Fe<sub>65</sub>Ta<sub>18</sub>Si<sub>17</sub> metallic glass | ML-DFT (r2SCAN) (remark: a learned potential made the glass) | ρ: 9.5 g/cc
amorphous Ga41Na36Al23 oxide | ML-r2SCAN+rVV10 (remark: a learned potential made the glass) | ρ: 3.7 g/cc
amorphous Ti82Al18 oxide | ML-r2SCAN+rVV10 (remark: a learned potential made the glass) | ρ: 3.8 g/cc
amorphous Cu51W39Si10 | ML-DFT (r2SCAN) (remark: a learned potential made the glass) | ρ: 13.1 g/cc
a-Sb<sub>51</sub>As<sub>27</sub>Se<sub>22</sub> | ML-r2SCAN+rVV10 (remark: a learned potential made the glass) | ρ: 5.7 g/cc
amorphous W47Ba34B19 oxide | ML-r2SCAN+rVV10 (remark: a learned potential made the glass) | ρ: 5.4 g/cc
Co<sub>82</sub>B<sub>15</sub>Zr<sub>3</sub> metallic glass | ML-DFT (r2SCAN) (remark: a learned potential made the glass) | ρ: 8.4 g/cc
a-B<sub>0.4</sub>Y<sub>0.32</sub>Hf<sub>0.28</sub>O<sub>0.66</sub>N<sub>0.66</sub> | ML-r2SCAN+rVV10 (remark: a learned potential made the glass) | ρ: 5.8 g/cc
a-B<sub>2</sub>O<sub>3</sub>-ZnO-SiO<sub>2</sub> (32.5 mol% B<sub>2</sub>O<sub>3</sub> and 31.8 mol% SiO<sub>2</sub>, balance ZnO) | ML-r2SCAN+rVV10 (remark: a learned potential made the glass) | ρ: 2.8 g/cc
amorphous In71Si29 oxide | ML-r2SCAN+rVV10 (remark: a learned potential made the glass) | ρ: 5.6 g/cc
amorphous Si38Hf38Ba24 oxide | ML-r2SCAN+rVV10 (remark: a learned potential made the glass) | ρ: 5.6 g/cc
amorphous W57Na22Si21 oxide | ML-r2SCAN+rVV10 (remark: a learned potential made the glass) | ρ: 4.7 g/cc
amorphous Ga54Zn37Sn7Zr2 oxide | ML-r2SCAN+rVV10 (remark: a learned potential made the glass) | ρ: 5.5 g/cc
amorphous Co67Ta14Fe12Y7 | ML-DFT (r2SCAN) (remark: a learned potential made the glass) | ρ: 9.8 g/cc
Ni<sub>46</sub>As<sub>29</sub>Au<sub>25</sub> metallic glass | ML-DFT (r2SCAN) (remark: a learned potential made the glass) | ρ: 10.8 g/cc
amorphous K70Fe17P13 oxide | ML-r2SCAN+rVV10 (remark: a learned potential made the glass) | ρ: 3.2 g/cc